A fitted model's guesses for known or invented materials.

indium monosulfide (No. 166), at T = 300 K
functional: ML-r2SCAN+rVV10
lattice thermal conductivity without isotope scattering: 10.5 W/m-K

PbSn₂O₆ (No. 136), at T = 300 K
functional: ML-r²SCAN
lattice thermal conductivity without isotope scattering: 21.0 W/m-K

Ba₃Sc₂O₆ (No. 139), at T = 300 K
functional: ML-r²SCAN
lattice thermal conductivity without isotope scattering: 4.2 W/m-K

Ca6Th3CrN10 (R-3)
functional: ML-r2SCAN+rVV10
average lattice thermal conductivity κL at 300 K without isotope scattering (Boltzmann transport equation, r2SCAN): 3.4 W/m-K

Al₅AsP₄ (No. 82), temperature: 300
functional: ML-r2SCAN+rVV10
average lattice thermal conductivity κL at 300 K without isotope scattering (Boltzmann transport equation, r2SCAN): 53 W/m-K

BeSiAs₂ (No. 26), temperature: 300
functional: ML-r²SCAN
average lattice thermal conductivity κL at 300 K without isotope scattering (Boltzmann transport equation, r2SCAN): 115 W/m-K

LiAgAl₂Se₄ (No. 82), at T = 300 K
functional: ML-r2SCAN+rVV10
lattice thermal conductivity without isotope scattering: 2.23 W/m-K

K₆Li₃As₁₂P₁₁ (No. 1), at T = 300 K
functional: ML-r2SCAN+rVV10
lattice thermal conductivity without isotope scattering: 0.38 W/m-K

Na₃La₁₅Y₂Ge₇Te₃₄ (No. 62), at T = 300 K
functional: ML-r2SCAN+rVV10
lattice thermal conductivity without isotope scattering: 0.58 W/m-K

Pt₂SiP₆ (No. 14), at T = 300 K
functional: ML-r²SCAN
lattice thermal conductivity without isotope scattering: 33 W/m-K

Na2CeYS4 (P2/m), at 300 K
functional: ML-r²SCAN
lattice thermal conductivity without isotope scattering: 3.5 W/m-K

beryllium selenide (No. 151), at T = 300 K
functional: ML-r²SCAN
lattice thermal conductivity without isotope scattering: 37 W/m-K

Zn4TeS3 (P-43m), temperature: 300
functional: ML-r2SCAN+rVV10
average lattice thermal conductivity κL at 300 K without isotope scattering (Boltzmann transport equation, r2SCAN): 16.5 W/m-K

K₃CdB₅O₁₀ (No. 14)
functional: ML-r²SCAN
average lattice thermal conductivity κL at 300 K without isotope scattering (Boltzmann transport equation, r2SCAN): 0.98 W/m-K

Mn₅TeCl₉ (No. 6), at T = 300 K
functional: ML-r2SCAN+rVV10
lattice thermal conductivity without isotope scattering: 1.27 W/m-K

MgSnSe₂ (No. 166), at T = 300 K
functional: ML-r²SCAN
lattice thermal conductivity without isotope scattering: 1.31 W/m-K

Ni₂TeO₅ (No. 12), at T = 300 K
functional: ML-r²SCAN
lattice thermal conductivity without isotope scattering: 5.2 W/m-K

Bi₂Te₂S (No. 160), at T = 300 K
functional: ML-r2SCAN+rVV10
lattice thermal conductivity without isotope scattering: 1.59 W/m-K

CuSnO2 (C2/m)
functional: ML-r²SCAN
average lattice thermal conductivity κL at 300 K without isotope scattering (Boltzmann transport equation, r2SCAN): 7.7 W/m-K

ScSiCN (No. 186), temperature: 300
functional: ML-r2SCAN+rVV10
average lattice thermal conductivity κL at 300 K without isotope scattering (Boltzmann transport equation, r2SCAN): 48 W/m-K

MgZn2As2 (P-3m1)
functional: ML-r2SCAN+rVV10
average lattice thermal conductivity κL at 300 K without isotope scattering (Boltzmann transport equation, r2SCAN): 2.60 W/m-K

Na2BaMnV2O8 (P-3), at 300 K
functional: ML-r2SCAN+U
lattice thermal conductivity without isotope scattering: 1.82 W/m-K

SrCeS₃ (No. 62), at T = 300 K
functional: ML-r²SCAN
lattice thermal conductivity without isotope scattering: 1.56 W/m-K

Ag₆Cd₃Sb₄Se₉S₃ (No. 146)
functional: ML-r²SCAN
average lattice thermal conductivity κL at 300 K without isotope scattering (Boltzmann transport equation, r2SCAN): 0.37 W/m-K